Estimated by a model fitted to DFT

h-BN, complex of a substitutional copper impurity at the boron site and a substitutional carbon impurity at the boron site by ML-HSE (remark: shallow levels aren't counted) → trap level Et − Ev (+/0) 0.57 eV
monoclinic HfO2 in P21/c, S on O's site next to interstitial C by ML-HSE (remark: shallow levels aren't counted) → trap level Et − Ev (6+/4+) 1.05 eV
zincblende SiC, complex of a substitutional bromine impurity at the silicon site and a substitutional beryllium impurity at the carbon site by ML-predicted HSE (remark: shallow levels aren't counted) → trap level Et − Ev (2+/+) 0.18 eV
monoclinic ZrO2, complex of an interstitial manganese atom and a substitutional sodium impurity at the zirconium site by estimated HSE (remark: shallow levels aren't counted) → trap level Et − Ev (3+/2+) 0.67 eV
Ge, complex of a single vacancy and zinc at a substitutional site by surrogate HSE (remark: shallow levels aren't counted) → trap level Et − Ev (2-/3-) 0.64 eV
InGaZnO4 in P2/m, Al on Ga's site next to La on Ga's site, an ordered alloy by ML-estimated HSE (remark: shallow levels aren't counted) → trap level Et − Ev (+/0) 0.35 eV
GaN, complex of a gallium monovacancy and a substitutional strontium impurity at the gallium site by ML-predicted HSE (remark: shallow levels aren't counted) → trap level Et − Ev (0/-) 1.58 eV
sapphire (Al2O3), complex of a substitutional calcium impurity at the aluminum site and a substitutional beryllium impurity at the aluminum site by surrogate HSE (remark: shallow levels aren't counted) → trap level Et − Ev (0/-) 1.47 eV
beta-Si3N4 in P63/m, complex of a substitutional tin impurity at the silicon site and a substitutional carbon impurity at the nitrogen site by ML-estimated HSE (remark: shallow levels aren't counted) → trap level Et − Ev (+/0) 1.29 eV
AlN, complex of a substitutional tellurium impurity at the nitrogen site and a substitutional barium impurity at the aluminum site by ML-predicted HSE (remark: shallow levels aren't counted) → trap level Et − Ev (0/-) 5.49 eV